Q: What does ML-r²SCAN+U give for BaTa2(P2O7)2 (P-1)?
A: The elastic modulus c13 is 33 GPa.